Calculated results with some random noise added

According to approximate HSE06, the Mg_Al-Cu_i pair in corundum (Al2O3) (remark: the host may rearrange around Mg_Al–Cu_i(-2); Mg_Al–Cu_i can rearrange into a lower defect) has a transition level above valence band (0/-2) of 7.44 eV.